# A fitted model's guesses for real and hypothetical materials (not simulated directly)

Q: What does ML-r2SCAN+rVV10 give for cubic Cr3Si(100) on a rhombohedral ScCl3(0001) substrate (remark: this method failed a lab check)?
A: The work of separation is 0.73 J/m².

Q: What does ML-r2SCAN+rVV10 give for Ba2TbInSe5 (Cmc2_1) (remark: 4f levels left out)?
A: The predicted band gap is 1.60 eV.

Q: What does ML-r2SCAN give for a-Al-Hf-O (cation ratio Al:Hf = 61:39) (remark: a learned potential made the glass)?
A: The static dielectric constant is 12.8.

Q: What does ML-r2SCAN+rVV10 give for RuBi (P2_13)?
A: The mean lattice thermal conductivity with one isotope of each element at 300 K by the Boltzmann equation in r2SCAN is 3.4 W/(m K).

Q: What does ML-r2SCAN+U give for W7Sb(P2O7)8 (P-1)?
A: The predicted band gap is 1.20 eV.

Q: What does ML-HSE06 with spin–orbit coupling give for the SiGe (Ge content 3.125%)/SiGe (Ge content 40.625%) heterojunction, strained to GaAs (110) (remark: this method failed a lab check)?
A: The hole barrier from the first layer into the second is -0.19 eV.

Q: What does ML-HSE06 give for Na2Hf4O9 (P-3c1)?
A: The electronic permittivity is 3.57.

Q: What does ML-r2SCAN+rVV10 give for a bilayer of Cr2Te5 (remark: this method failed a lab check)?
A: The work of separation is 0.463 J/m².